{"formula": "Ge/Si0.40625Ge0.59375 interface grown on Si0.59Ge0.41(001)", "xc": "ML-HSE06+SOC", "remark": "this method failed a lab check", "hole barrier from the first layer into the second [eV]": 0.44}
{"formula": "In0.1875Ga0.8125Sb/In0.875Al0.125As0.75Sb0.25 on GaSb(001)", "xc": "ML-HSE06+SOC", "remark": "this method failed a lab check", "hole barrier from the first layer into the second [eV]": 0.47}
{"formula": "GaAs/Cd0.0625Mg0.9375S interface grown on InP(001)", "xc": "ML-HSE06+SOC", "remark": "this method failed a lab check", "hole barrier from the first layer into the second [eV]": 2.31}
{"formula": "Al0.25Ga0.75Sb/In0.5Al0.125Ga0.375Sb interface grown on InAs(110)", "xc": "ML-HSE06+SOC", "remark": "this method failed a lab check", "hole barrier from the first layer into the second [eV]": -0.25}
{"formula": "Si0.0625Ge0.9375/Si0.71875Ge0.28125 on Si(001)", "xc": "ML-HSE06+SOC", "remark": "this method failed a lab check", "hole barrier from the first layer into the second [eV]": 0.69}
{"formula": "Si0.6875Ge0.28125Sn0.03125/Si interface grown on Ge(001)", "xc": "ML-HSE06+SOC", "remark": "this method failed a lab check", "hole barrier from the first layer into the second [eV]": 0.15}
{"formula": "GaAs/GaAs0.4375Sb0.5625 interface grown on InP(001)", "xc": "ML-HSE06+SOC", "remark": "this method failed a lab check", "hole barrier from the first layer into the second [eV]": -0.27}
{"formula": "In0.9375Ga0.0625As0.9375Sb0.0625/Al0.1875Ga0.8125Sb interface grown on GaSb(001)", "xc": "ML-HSE06+SOC", "remark": "this method failed a lab check", "hole barrier from the first layer into the second [eV]": -0.42}